These calculated values have been blurred a little, so none is exact.

Density functional theory with approximate r²SCAN puts the E_seg per defect for the Cu Σ5(210) GB with two C interstitials (sites 1 and 2) in a 2× supercell at -1.5 eV.
For the E_seg per defect for a Σ11(113) grain boundary in Ir with N at interstitial site 1 (2-fold supercell), the approximate r²SCAN value is about 0.6 eV.
Modelling a Σ11(113) grain boundary in Co with N in hole 1, in a 2-fold cell with approximate r²SCAN+rVV10 (Ansatz, mesh ang: 32), one finds that the E_seg per defect is about -0.70 eV.
Approximate r²SCAN (VASP, on a learned potential's structure, coarse mesh) puts the E_seg per defect for the Σ3(112) rhodium grain boundary containing sulfur in interstice 1 and chlorine in interstice 3 at -1.2 eV.
The E_seg per defect for a Σ7(123) grain boundary in W with S in hole 1, according to approximate r²SCAN, is about -3.5 eV.
We report the approximate r²SCAN (Ansatz, on a learned potential's structure, cutoff ev: 700, mesh ang: 32) E_seg per defect for a Σ11(332) grain boundary in Cu with C in hole 1 and O for its roomy atom as about -1.08 eV.
What does approximate HSE06 (Ansatz, on a learned potential's structure, mesh ang: 24) give for the E_seg per defect of a Σ9(221) grain boundary in Mo with its roomy atom taken out? -0.4 eV.
Next is the W Σ5(310) grain boundary with substitutional S at the tight site, where approximate r²SCAN puts the E_seg per defect at about -3.26 eV.
Evaluating the E_seg per defect for a Σ5(310) grain boundary in Mo with its tight atom taken out, in a 2-fold cell with approximate r²SCAN gives about -1.27 eV.
